Estimates, from a fitted model

# ML-estimated elastic modulus E [gigapascals]; ML-estimated Debye temperature [K]; ML-estimated shear modulus [GPa]; ML-estimated formation enthalpy [eV/atom]
TiB12 | 460 1082 198 -0.23
Mn2.71Ni0.29In | 130 303 48.1 -0.05
In0.97Pb0.03 | 20 118 7.3 -0.04
Ti3Si0.59Ge0.41C2 | 320 739 135 -0.90
Zr0.5Ti0.5C | 420 785 175 -1.00
Yb2Tm2Lu2Si6O21 | 190 480 69 -3.54
ordered Ta0.5Nb0.5N | 537 587 232 -1.26
TaHg3Pt3Rh2 | 150 211 55 -0.28
TaSbCr2O8 | 290 571 115 -2.36
TaCrV | 190 358 70 -0.07
Ti2BS | 270 651 110 -1.25
Mn5AlB2 (I4/mcm) | 260 593 110 -0.33
Ba0.92Ni4Sb5.27Sn6.73 | 110 264 43.2 -0.32
Cu2Ga0.08Ge0.92Se3 | 55 240 21.8 -0.31
Br2Ge3 | 28 180 11.0 -0.38
Zr0.5In0.5N | 290 487 115 -1.04
Cs0.97Li0.03O2 | 17 141 6.2 -1.00
Fe2H3VO4 | 110 453 41.5 -1.45
BaHg2N2 | 65 186 25.6 -0.08
Sm2Fe2B8Si2O21 | 180 633 70 -2.85
Zr0.93Nb0.07C | 410 702 172 -1.05
LiCr2C | 210 581 86 -0.16
Ca4Sn5Pd3Rh | 79 246 29.8 -0.78
Ta0.58V0.42C (Fm-3m) | 500 671 215 -0.67